Machine-learning estimates for real and hypothetical materials (not simulated directly)

| Compound | Space group | Functional | Surface formation energy [J/m2] |
|---|---|---|---|
| cubic AcTcSn3(111) surface | Pm-3n | ML-r²SCAN | 0.9 |